Surrogate-model predictions

Crystal, Functional, Remark, Work of separation W_sep [J/m^2]
RuAl(111)/Ti₃AlC₂(0001) interface, surrogate r2SCAN+rVV10, -, 5
Mo(110)/Sr₂NI(0001) interface, surrogate r2SCAN+rVV10, this method failed a lab check: work of separation, 0.6
NiAl(110) coating on KCl(110), surrogate r2SCAN+rVV10, this method failed a lab check: a work of adhesion's change between two substrates, 0.4
Fm-3m Pb(110) on Fm-3m Au(111), surrogate r2SCAN+rVV10, -, 1.6
ZrS(001)/ZrB₂(11-20) interface, surrogate r2SCAN+rVV10, -, 2.4
HfN(100)/CdF₂(111) interface, surrogate r2SCAN+rVV10, this method failed a lab check: work of separation, 2.3
TiAlN₂(001) [rock salt (100)]/LiRhO₂(10-14) interface, surrogate r2SCAN+rVV10, this method failed a lab check: work of separation, 4.4
NbAu₂(10-10)/Li₂CeP₂(0001) interface, surrogate r2SCAN+rVV10, this method failed a lab check: work of separation, 2.3
Pnma Co2Si(100) on P4/mmm CuAu(101), surrogate r2SCAN+rVV10, -, 3.1
P21/m TiS3(001) on Ia-3 Sc2O3(110), surrogate r2SCAN+rVV10, -, 0.6
monoclinic BiVO₄(110)/AlTaO₄(010) interface, surrogate r2SCAN+rVV10, -, 1.1
Hf₅Ge₃(10-11)/SrZrN₂(10-14) interface, surrogate r2SCAN+rVV10, this method failed a lab check: work of separation, 2
K(110) coating on Ti-terminated Ti₃SiC₂(0001), surrogate r2SCAN+rVV10, "this method has passed no lab check, and failed one on pairs that react", 0.8
Fm-3m Ag(110) on Pm-3m MgAg(111), surrogate r2SCAN+rVV10, -, 2.3
VNi₃(101)/Sr₂PdO₃(001) interface, surrogate r2SCAN+rVV10, this method failed a lab check: work of separation, 2.8
Pm-3m Ti3InN(100) on I4/mcm Fe2B(101), surrogate r2SCAN+rVV10, -, 4
NbSb₂(20-1)/ZrSi₂(010) interface, surrogate r2SCAN+rVV10, -, 2.5
P-3m1 CaMg2N2(0001) on Fm-3m Tl2PtCl6(111), surrogate r2SCAN+rVV10, -, 0.9
Pm-3m TmMg(100) on P63/mmc Re(10-10), surrogate r2SCAN+rVV10, -, 3.6
Ti₆O(0001)/CdZnTe₂(100) [zincblende (110)] interface, surrogate r2SCAN+rVV10, this method failed a lab check: work of separation, 2.1
Pt₂Si(112)/Pb₂ZrTiO₆(100) [perovskite (110)] interface, surrogate r2SCAN+rVV10, this method failed a lab check: work of separation, 1.5
Fm-3m LaH2(111) on Pm-3m FeCo(110), surrogate r2SCAN+rVV10, -, 2.3
Nb₃B₄(001)/CeO₂(111) interface, surrogate r2SCAN+rVV10, this method failed a lab check: work of separation, 3.1
P6/mmm SrPd5(0001) on P42/mnm RuO2(101), surrogate r2SCAN+rVV10, -, 2.2